Estimates for ideal, clean interfaces

Formula; Functional; Remark; Work of separation [J m-2]
PtGe2(101) [Pnnm]/CoSi(110) [P213]; surrogate r2SCAN+rVV10; -; 2.31
MgPd(111) [Pm-3m]/NiB(110) [Cmcm]; surrogate r2SCAN+rVV10; -; 3.41
ThCu2P2(10-11) [P-3m1]/CaO2(001) [I4/mmm]; surrogate r2SCAN+rVV10; -; 1.91
P213 RhSi(110) on R-3 Y6WO12(01-12); surrogate r2SCAN+rVV10; this method failed a lab check: work of separation; 1.9
P63/mmc Mo2GaC(10-12) on P63/mmc GaS(0001); surrogate r2SCAN+rVV10; this method failed a lab check: work of separation; 0.75
P63/mcm Hf5Ge3(10-10) on Fm-3m MgSe(100); surrogate r2SCAN+rVV10; this method failed a lab check: work of separation; 1.74
Y2BiO2(001) [I4/mmm]/MnSe(100) [Fm-3m]; surrogate r2SCAN+rVV10; this method failed a lab check: work of separation; 1.83
CaAg(010) [Cmcm]/Au(100) [Fm-3m]; surrogate r2SCAN+rVV10; -; 2.32
NbRu(110) [P4/mmm]/LaOF(001) [P4/nmm]; surrogate r2SCAN+rVV10; this method failed a lab check: work of separation; 1.52
Pnma CoB(001) on 6H SiC(0001)A; surrogate r2SCAN+rVV10; this method failed a lab check: work of separation; 5.41
Os(0001)/Si-terminated La2SiO5(010); surrogate r2SCAN+rVV10; this method failed a lab check: a work of adhesion's change between two substrates; 1.14
Nb(110) [Im-3m]/Ti2GaN(10-10) [P63/mmc]; surrogate r2SCAN+rVV10; -; 2.28
Zn(10-10) [P63/mmc]/BeO(0001)B [P63mc]; surrogate r2SCAN+rVV10; this method failed a lab check: work of separation; 0.94
TaN(11-20) [P-6m2]/TbAs(100) [Fm-3m]; surrogate r2SCAN+rVV10; -; 2.2
TaB2(10-12) [P6/mmm]/MnPd(001) [P4/mmm]; surrogate r2SCAN+rVV10; -; 4.32
Fddd Sc2S3(001) on Pn-3m Cu2O(110); surrogate r2SCAN+rVV10; -; 1.61
Pd(110) [Fm-3m]/CdBr2(0001) [P63mc] [4H polytype]; surrogate r2SCAN+rVV10; this method failed a lab check: work of separation; 0.69
PtCoO2(0001) [R-3m]/SrAg5(11-21) [P6/mmm]; surrogate r2SCAN+rVV10; -; 3.57
CdSiAs2(101) [I-42d]/Xe(100) [Fm-3m]; surrogate r2SCAN+rVV10; -; 0.17
P4/mmm MnPt(110) on C2/c Cu6Sn5(100); surrogate r2SCAN+rVV10; -; 2.48
BaNiO3(10-10) [P63/mmc]/Sr3V2O8(0001) [R-3m]; surrogate r2SCAN+rVV10; -; 1.03
Nb5B6(010) [Cmmm]/ThP(100) [Fm-3m]; surrogate r2SCAN+rVV10; -; 2.72
Pnma Ni2Si(101) on P21/c LaVO4(010); surrogate r2SCAN+rVV10; this method failed a lab check: work of separation; 1.01
P6/mmm YCu5(11-21) on P42/mnm TaO2(100); surrogate r2SCAN+rVV10; -; 1.63